Crystal & Method & Remark & Schottky barrier to the conduction band [eV] \\
\hline
TaS2/6H-SiC(000-1) Schottky contact & ML-r²SCAN with HSE06 band edges & this method failed a lab check & 1.09 \\
MgRh on F-terminated diamond(111) & ML-r²SCAN with HSE06 band edges & this method failed a lab check & 0.78 \\
LaTe on diamond(001) & ML-r²SCAN with HSE06 band edges & this method failed a lab check & 4.17 \\
V3Sn/AlN(000-1) Schottky contact & ML-r²SCAN with HSE06 band edges & this method failed a lab check & 2.05 \\
LaSi/6H-SiC(0001) Schottky contact & ML-r²SCAN with HSE06 band edges & this method failed a lab check & 0.75 \\
ZrNi3/F-terminated diamond(001) Schottky contact & ML-r²SCAN with HSE06 band edges & this method failed a lab check & 0.84 \\
ScGa/Ge(110) Schottky contact & ML-r²SCAN with HSE06 band edges & this method failed a lab check & 0.45 \\
YIr/InAlAs2(110) Schottky contact & ML-r²SCAN with HSE06 band edges & this method failed a lab check & 0.34 \\
NbRh3/O-terminated diamond(110) Schottky contact & ML-r²SCAN with HSE06 band edges & this method failed a lab check & 3.49 \\
TiIr3 on Ga2AsSb(001) & ML-r²SCAN with HSE06 band edges & this method failed a lab check & 0.18 \\
Os/ZnO(10-10) Schottky contact & ML-r²SCAN with HSE06 band edges & this method failed a lab check & 0.26 \\
MoNi3/β-Ga2O3(001) Schottky contact & ML-r²SCAN with HSE06 band edges & this method failed a lab check & 0.69 \\
YRh5/Ge(111) Schottky contact & ML-r²SCAN with HSE06 band edges & this method failed a lab check & 0.61 \\
PtBi on InGaAs2(001) & ML-r²SCAN with HSE06 band edges & this method failed a lab check & 0.04 \\
ZrZn on InAlAs2(110) & ML-r²SCAN with HSE06 band edges & this method failed a lab check & 0.38 \\
RhPb/3C-SiC(110) Schottky contact & ML-r²SCAN with HSE06 band edges & this method failed a lab check & 0.71 \\
Pd5B2/Ga2AsP(001) Schottky contact & ML-r²SCAN with HSE06 band edges & this method failed a lab check & 1.17 \\
Eu/β-Ga2O3(100) Schottky contact & ML-r²SCAN with HSE06 band edges & this method failed a lab check & 0.02 \\
BePd/O-terminated diamond(001) Schottky contact & ML-r²SCAN with HSE06 band edges & this method failed a lab check & 3.12 \\
ScPd/4H-SiC(000-1) Schottky contact & ML-r²SCAN with HSE06 band edges & this method failed a lab check & 1.74 \\
Ni3B/InP(001) Schottky contact & ML-r²SCAN with HSE06 band edges & this method failed a lab check & 0.40 \\
RuSb on Ge(111) & ML-r²SCAN with HSE06 band edges & this method failed a lab check & 0.63 \\
Ru/AlGaN2(0001) Schottky contact & ML-r²SCAN with HSE06 band edges & this method failed a lab check & 2.55 \\
MnSi/c-BN(001) Schottky contact & ML-r²SCAN with HSE06 band edges & this method failed a lab check & 3.07 \\